CaGaO(BO3) (Ccc2), boron-site aluminum (AlB), at the chemical potential limit most favorable to the defect
functional: ML-r²SCAN with HSE06 band edges
remark: further charges may be stable
formation energy with Fermi level in mid gap: 1.34 eV

Sr4Bi2O (I4mm), bismuth-site iron (FeBi)
functional: an ML model of the study of a defect (r²SCAN+rVV10, against HSE06's band edges, with one trapped carrier's self-interaction removed)
remark: further charges may be stable
defect's formation energy in mid-gap, under the growth that favours it: 1.78 eV

PbMg(CO3)F2 (P6_3/m), oxygen antisite on the fluorine site (OF), at the chemical potential limit most favorable to the defect
functional: ML-r²SCAN with HSE06 band edges
remark: further charges may be stable
formation energy with Fermi level in mid gap: 0.68 eV

MgTa2Rh3Sb3 (Cc), tantalum-site nickel (NiTa), at the chemical potential limit most favorable to the defect
functional: ML-r²SCAN with HSE06 band edges
remark: further charges may be stable
formation energy with Fermi level in mid gap: 1.86 eV

Ga4SnO7 (Pc), oxygen antisite on the tin site (OSn), at the chemical potential limit most favorable to the defect
functional: ML-r²SCAN with HSE06 band edges
remark: further charges may be stable
formation energy with Fermi level in mid gap: 3.54 eV

Ge2Sb (C2/m), vacant antimony site (VSb), at the chemical potential limit most favorable to the defect
functional: ML-r²SCAN+rVV10 with HSE06 band edges
remark: further charges may be stable
formation energy with Fermi level in mid gap: 1.72 eV

hafnium oxide (HfO2) (P2_1/c), hydrogen in an interstitial position (H_{i})
functional: an ML model of the study of a defect (r²SCAN, against HSE06's band edges)
remark: further charges may be stable
defect's formation energy in mid-gap, under the growth that favours it: 1.08 eV

La2WO6 (P2_12_12_1), tungsten-site niobium (NbW), at the chemical potential limit most favorable to the defect
functional: ML-r²SCAN with HSE06 band edges
remark: further charges may be stable
formation energy with Fermi level in mid gap: 0.53 eV

AgBi3Se5 (C2/m), vacant selenium site (VSe), at the chemical potential limit most favorable to the defect
functional: ML-r²SCAN with HSE06 band edges
remark: further charges may be stable
formation energy with Fermi level in mid gap: 0.96 eV

ordered ZnSe0.875S0.125 (F-43m), sulfur-site nitrogen (NS)
functional: an ML model of the study of a defect (r²SCAN, against HSE06's band edges)
remark: further charges may be stable
defect's formation energy in mid-gap, under the growth that favours it: 1.62 eV

RbAlSiO4 (Pna21), Be on Al's site, in the growth that favours it most
functional: ML-r²SCAN with HSE06 band edges
remark: further charges may be stable
formation energy with Fermi level in mid gap: 0.40 eV

ordered Ga0.75Al0.25Te0.25Se0.75 (Cm), tellurium-site phosphorus (PTe), at the chemical potential limit most favorable to the defect
functional: ML-r²SCAN+rVV10 with HSE06 band edges
remark: further charges may be stable
formation energy with Fermi level in mid gap: 0.54 eV